Neural-network predictions (not first-principles results)

When Eu3Ni13B2 (space group P6/mmm, No. 191) is calculated with ML-r2SCAN, the R(550 nm) is 58 %. When ZrCrAlC (space group Fm-3m, No. 225) is calculated with ML-r2SCAN, the R(550 nm) is 48 %.